# Estimates from a network trained on simulations for known or invented materials

ML-r²SCAN run on TlTm3V4O16 in P-4m2 finished: mean lattice thermal conductivity with one isotope of each element at 300 K by the Boltzmann equation in r2SCAN = 3 W/(m K)
ML-r²SCAN run on K3Ca2YO6 in Fddd, at 300 K finished: isotopically pure lattice thermal conductivity = 4 W/(m K)
ML-r2SCAN+rVV10 run on Ba₈HgBi₆TeI₂ in R3m, calculated at 300 K finished: isotopically pure lattice thermal conductivity = 0.8 W/(m K)
ML-r2SCAN+U run on BaCo₂Mn₂O₇ in C2/m, calculated at 300 K finished: isotopically pure lattice thermal conductivity = 7 W/(m K)
ML-r²SCAN run on CdGa₄P₄Se in P2₁, temperature: 300 finished: mean lattice thermal conductivity with one isotope of each element at 300 K by the Boltzmann equation in r2SCAN = 15 W/(m K)
ML-r²SCAN run on GdOF in P2₁/m, temperature: 300 finished: mean lattice thermal conductivity with one isotope of each element at 300 K by the Boltzmann equation in r2SCAN = 8 W/(m K)
ML-r²SCAN run on EuGd₂BeO₅ in P2₁/c, calculated at 300 K finished: isotopically pure lattice thermal conductivity = 3.1 W/(m K)
ML-r2SCAN+rVV10 run on olivine-type Ca₂GeO₄ finished: mean lattice thermal conductivity with one isotope of each element at 300 K by the Boltzmann equation in r2SCAN = 8 W/(m K)
ML-r2SCAN+U run on Na3Cr(PO4)2 in C2/m, at 300 K finished: isotopically pure lattice thermal conductivity = 2.5 W/(m K)
ML-r²SCAN run on Sr₁₀Ta₄TiW₂O₂₈ in P2₁2₁2₁, calculated at 300 K finished: isotopically pure lattice thermal conductivity = 1.5 W/(m K)
ML-r2SCAN+U run on Li₃Mn₂NbO₆ in C2/m, calculated at 300 K finished: isotopically pure lattice thermal conductivity = 2.6 W/(m K)
ML-r2SCAN+U run on P₂(SO₄)₃ in C2/c, calculated at 300 K finished: isotopically pure lattice thermal conductivity = 1.4 W/(m K)